Approximate values from a learned model for known or invented materials (not calculations):

Crystal  Space group  Case  Theory  Remark  Result
LuTlTe2  R-3m  interstitial H atom (H_i)  ML-DD-RSH-CAM  further charges may be stable  transition level above valence band (0/-1) 0.03 eV
solid solution of beryllium in copper at a temperature of 650 K  -  -  ML-DFT-r2SCAN  -  free energy of segregation to grain boundaries -0.40 eV
AlSb0.0625As0.9375–Mg0.25Zn0.75Se heterointerface, (110) orientation, at the in-plane lattice constant of Ge  -  -  ML-HSE06 + SOC  this method failed a lab check  hole barrier from the first layer into the second 0.92 eV
β-Ga1.75Al0.25O3–β-In0.5Al0.5GaO3 heterointerface, (010) orientation, at the in-plane lattice constant of β-Ga2O3  -  -  an ML model of a dielectric-dependent hybrid + SOC  this method failed a lab check  hole barrier from the first layer into the second -0.19 eV
ScO  P2/c  -  ML-r²SCAN+U  -  bulk modulus 134 GPa
rhombohedral Al2O3 (0001)/trigonal Si3N4 (10-10) stack  -  -  ML-r²SCAN+rVV10 with HSE06 band edges  -  valence offset (film less substrate) -2.14 eV
Os (0001) in contact with Pb-terminated PbTiO3 (100)  -  -  ML-r²SCAN+rVV10 with HSE06 band edges  -  electron barrier 1.11 eV
amorphous Ca0.93B0.07O1.035  -  -  ML-r²SCAN+rVV10  a learned potential made the glass  density 2.88 g/cm³
amorphous B85Rh15 oxide  -  -  ML-r²SCAN+rVV10  a learned potential made the glass  density 2.44 g/cm³
Ga0.5In0.5P–AlSb0.375P0.625 heterointerface, (001) orientation, at the in-plane lattice constant of GaAs  -  -  ML-HSE06 + SOC  this method failed a lab check  hole barrier from the first layer into the second -0.45 eV
Cu2Zn2Ge  Fdd2  (1 1 0)-oriented surface  ML-RPBE  -  surface energy 0.58 J/m²
Ag5AsS4F2  Amm2  -  ML-DFT-r2SCAN  -  predicted band gap 0.82 eV
amorphous Ge9S10Se81  -  -  ML-r²SCAN+rVV10  a learned potential made the glass  formation energy 0.01 eV/atom
Sm24GdTh7Br48  P1  -  ML-r²SCAN+rVV10  -  bulk modulus 27.2 GPa
WBi2O6  P2/c  -  ML-DFT-r2SCAN  -  electronic permittivity by r2SCAN 5.94
ordered BeGeAs1.5P0.5  C2  Ge vacancy defect (Vac_Ge), under the most favorable growth conditions for the defect  ML-r²SCAN with HSE06 band edges  further charges may be stable  formation energy with Fermi level in mid gap 1.94 eV